Machine-learning estimates, not calculations

When the NbO(100) [Pm-3m]/CaZn2P2(0001) [P-3m1] interface is calculated with ML-predicted r2SCAN+rVV10 (remark: this method failed a lab check: work of separation), the W_sep is 1.54 J/m^2.
We ran ML-predicted r2SCAN+rVV10 on the GdScO3(001) [Pnma]/Cu2GeSe3(010) [Cc] interface and found that its W_sep is 1.28 J/m^2.
We ran ML-predicted r2SCAN+rVV10 on the W(100) [Im-3m]/YbSi2(10-11) [P6/mmm] interface and found that its W_sep is 3.89 J/m^2.
We ran ML-predicted r2SCAN+rVV10 on the MnPt(110) [P4/mmm]/TiW(111) [Fd-3m] [bcc (111)] interface and found that its W_sep is 4.25 J/m^2.
When the Sr(001)/KBr(110) (rock salt type) interface is calculated with ML-predicted r2SCAN+rVV10 (remark: this method failed a lab check: a work of adhesion's change between two substrates), the W_sep is 0.29 J/m^2.
When the MnSe(100) [Fm-3m]/Bi2GeO5(100) [Cmc21] interface is calculated with ML-predicted r2SCAN+rVV10, the W_sep is 1.21 J/m^2.
We ran ML-predicted r2SCAN+rVV10 on P4/mmm FeNi(001) on R-3m CuRhO2(10-11) (remark: this method failed a lab check: work of separation) and found that its W_sep is 3.43 J/m^2.
When Pmn21 WTe2(001) on Fm-3m SrF2(111) is calculated with ML-predicted r2SCAN+rVV10 (remark: this method failed a lab check: work of separation), the W_sep is 0.24 J/m^2.
We ran ML-predicted r2SCAN+rVV10 on the NdGa2(0001) [P6/mmm]/PdHg(110) [P4/mmm] interface and found that its W_sep is 2.5 J/m^2.
We ran ML-predicted r2SCAN+rVV10 on the Y2BiO2(103) [I4/mmm]/Si(110) [Fd-3m] interface (remark: this method failed a lab check: work of separation) and found that its W_sep is 1.57 J/m^2.
We ran ML-predicted r2SCAN+rVV10 on the AgGaS2(101) [I-42d]/ThO2(110) [Fm-3m] interface and found that its W_sep is 0.88 J/m^2.
When the Ta2N(10-10) [P-31m]/Nb3Pt(110) [Pm-3n] interface is calculated with ML-predicted r2SCAN+rVV10, the W_sep is 4.5 J/m^2.